Na8Cu4TeO7 (Immm) by ML-DFT-HSE06 => electronic part of the polarisability (αel) 30.3 Å³ per formula unit
MgZnCr₂O₈ (R3̄) by ML-DFT-HSE06 => electronic part of the polarisability (αel) 15.7 Å³ per formula unit
TiSb(PO₄)₃ (R3c) by ML-DFT-r2SCAN => electronic part of the polarisability (αel) 22.5 Å³ per formula unit
Na₂CuO₂ (Immm) by ML-DFT-HSE06 => electronic part of the polarisability (αel) 6.57 Å³ per formula unit